Sr$_{2}$ScSbO$_{6}$ (space group P-3)
functional: ML-GW (G0W0@r²SCAN)
predicted band gap: 6.4 eV

Nb$_{2}$H$_{6}$OCl$_{2}$ (space group P2$_{1}$/c)
functional: ML-HSE
predicted band gap: 1.8 eV

K2SSiO6 (space group P42/m)
functional: ML-HSE
predicted band gap: 6.4 eV

Li3Al2CrAs6O21 (space group Imm2)
functional: ML-G0W0 with spin-orbit coupling
predicted band gap: 5.3 eV

NaLi$_{2}$Pb$_{2}$IO$_{7}$ (space group P-1)
functional: ML-HSE
predicted band gap: 3.8 eV

Bi$_{4}$Ta$_{2}$O$_{11}$ (space group P-1)
functional: an ML model of an optimally tuned hybrid with spin-orbit coupling
predicted band gap: 4.1 eV

Mg$_{2}$BeS$_{3}$ (space group Imm2)
functional: ML-DD-RSH-CAM with spin-orbit coupling
predicted band gap: 5.1 eV

MgBeTe$_{2}$ (space group Pmn2$_{1}$)
functional: ML-DD-r²SCANH with spin-orbit coupling
predicted band gap: 3.0 eV